Estimates, from a fitted model

Columns: ML-estimated band gap E_g [eV]; ML-estimated volume per atom [Å³]; ML-estimated high-frequency dielectric constant
Gd0.75P5Rh0.25 0.77 19.19 12.9
AlSb0.988N0.012 1.49 28.7 10.3
Al0.98In0.02N (No. 186) 5.76 10.54 4.22
TlAl0.2In0.8Te2 0.90 32.1 11.0
Cs3Nd(SbS4)2 2.26 32.1 4.59
Hg3GeSe2Br6 2.52 30.6 5.1
SrSe0.5S0.5 3.95 28.7 4.48
Cs3Sb0.67Bi1.33Cl9 2.86 33.5 3.59